# Properties predicted by machine learning

Compound	Theory	Remark	Predicted Tauc gap [eV]
a-In2O3–SnO2–WO3–Ga2O3 (40 mol% In2O3, 31.1 mol% SnO2, 20.7 mol% WO3, 8.1 mol% Ga2O3)	ML-r2SCAN with HSE06's shift	a learned potential made the glass; this method failed a lab check	3.09
amorphous Si76Te24 oxynitride with 59% N	ML-r2SCAN with HSE06's shift	a learned potential made the glass; this method failed a lab check	3.30
a-Al2O3–HfO2 (66.7 mol% Al2O3, 33.3 mol% HfO2)	ML-r2SCAN with HSE06's shift	a learned potential made the glass; this method failed a lab check	5.94
a-BaO–Al2O3–Bi2O3 (68.4 mol% BaO, 22.4 mol% Al2O3, 9.2 mol% Bi2O3)	ML-r2SCAN with HSE06's shift	a learned potential made the glass; this method failed a lab check	3.73
a-TiO2–Nb2O5–ZnO (80 mol% TiO2, 14.3 mol% Nb2O5, 5.7 mol% ZnO)	ML-r2SCAN with HSE06's shift	a learned potential made the glass; this method failed a lab check	4.05
a-Ge25Te32Se43 (at.%)	ML-r2SCAN with HSE06's shift	a learned potential made the glass; this method failed a lab check	1.06
a-Zr0.38Si0.26Ta0.2Hf0.16O1.95N0.1	ML-r2SCAN with HSE06's shift	a learned potential made the glass; this method failed a lab check	4.57
amorphous Si97Zr3 oxynitride with 71% N	ML-r2SCAN with HSE06's shift	a learned potential made the glass; this method failed a lab check	3.99
a-Ta2O5–La2O3–HfO2 (48.3 mol% Ta2O5, 24.1 mol% La2O3, 27.6 mol% HfO2)	ML-r2SCAN with HSE06's shift	a learned potential made the glass; this method failed a lab check	4.93
a-Ti0.65Al0.24Ba0.11O0.71N0.71	ML-r2SCAN with HSE06's shift	a learned potential made the glass; this method failed a lab check	3.10
a-Al2O3–Ta2O5 (97 mol% Al2O3, 3 mol% Ta2O5)	ML-r2SCAN with HSE06's shift	a learned potential made the glass; this method failed a lab check	5.57
a-Si0.58Al0.42O0.86N0.62	ML-r2SCAN with HSE06's shift	a learned potential made the glass; this method failed a lab check	5.24